Estimates, from a fitted model

Columns: ML-estimated minimum direct gap [eV]; ML-estimated E_g [eV]; ML-estimated total thermal conductivity [W/(m K)]; ML-estimated modulus of compression [gigapascals]
AgSe (silver selenide) = 0.92, 0.82, 2.35, 40.8
Ge0.6Sn0.4O = 2.65, 1.60, 3.59, 39.8
Ga1.76Fe0.24O3 (gallium iron oxide) = 4.00, 3.55, 6.6, 201
RbSe (rubidium selenide) = 2.29, 1.89, 0.84, 16.3
BaTmAgS3 (barium thulium silver sulfide) = 2.79, 2.55, 1.11, 57
ClNPb = 3.30, 2.84, 1.21, 38.7
Sn6PbS10 = 1.27, 1.07, 0.91, 33.1
YP0.6N0.4 [Fm-3m] = 0.91, 1.06, 5.1, 115
KTbSe2 (potassium terbium selenide) = 3.64, 3.02, 2.67, 39.2
ordered MnTe0.875S0.125 [F-43m] = 1.83, 1.98, 1.82, 40.4
ZnIn2S3.5Te0.5 = 2.50, 2.42, 2.13, 43.0
Na3NbSe4 (sodium niobium selenide) = 2.15, 2.40, 0.87, 22.0
Cs2LiBiBr1.49I4.51 [Fm-3m] = 2.58, 2.05, 0.224, 13.2
Si0.096Ge0.882Sn0.0198Ga0.0022 = 0.85, 0.71, 7.8, 75
F3H18I9N3Y2 = 3.60, 3.09, 0.91, 13.1
Mg3V4O11 = 2.69, 1.94, 3.72, 111